These calculated values have been blurred a little, so none is exact

monoclinic HfO2 (space group P21/c), Si on Hf's site next to interstitial N by approximate HSE06 hybrid DFT => (3+/2+) triple donor level above the valence band 1.42 eV